Estimates, from a fitted model

Each compound, then its ML-estimated static dielectric constant
AgPH6O6 | 6.4
Ba1.6Sr0.4DyNbCe0.018O6.04 | 39
SiTePbO6 | 20
Sr2V4MoO15 | 12
NdPTeSe2 | 18
YIn3O6 | 11
Tm3AlO6 | 12
CsCoVO4 | 8
YTiPO6 | 15
MnC0.6Sn0.4O3 | 11
NaB3N | 9
FeNiAsO5 | 10
Na1.12Ag0.88MoO4 | 8.0
Mg3Zn2Sb2O8 | 9
Zr4SnS2O16 | 14
K9Y3V6Bi2O27 | 14